ML-r2SCAN meta-GGA gives RhZnKF₆ (P-31c, #163) a Fröhlich α (holes) of 19.
ML-r2SCAN+rVV10 gives Bi₄Ba₇O (C2/m, #12) a stiffness matrix element C66 of 11 GPa.
ML-r2SCAN meta-GGA gives Bi₄Ga₄CdS (R3m, #160) a calculated density of 6.8 g cm⁻³.
ML-r2SCAN meta-GGA predicts that Tl₃SbO₃ (P-62m, #189) has a max. longitudinal piezo coefficient e of 0.2 C/m².
ML-HSE06 hybrid DFT gives SrAm2V2O7 (Cm) a predicted E_g (direct) of 1.4 eV.
ML-r2SCAN meta-GGA predicts that Y₆Ca₅O₁₄ (Cmc2₁, #36) has an ε_ion of 15.
ML-r2SCAN meta-GGA gives Y₇Rh₄Ge₆ (Im-3m, #229) a lattice vibrational free energy at 50 K of 26 meV/atom.
ML-r2SCAN meta-GGA predicts that Ru₁₆Pd₂Cr₃Sc (Pmmm, #47) has a lowest of the three principal unscreened plasma energies of 3.1 eV.
ML-DD-RSH-CAM predicts that a N monovacancy (VN) in SnTi₃N₄F₄ (Pmmn, #59) (remark: further charges may be stable) has an E_c − ε(0/1+) of 0.3 eV.
ML-r2SCAN meta-GGA gives Ni₃Cu₂Se₈ (C2/m, #12) a 450 nm reflectance of 54 %.
ML-r2SCAN meta-GGA gives Ir₆Sn₆Al₃Y₂₁Ca₅ (Imm2, #44) an RMS Fermi velocity of 2.0 ×10⁵ m/s.
ML-r2SCAN with spin–orbit coupling predicts that TiHg₂O₄ (Fddd, #70) has a spin-splitting coefficient α_CB of 0.000 eV Å.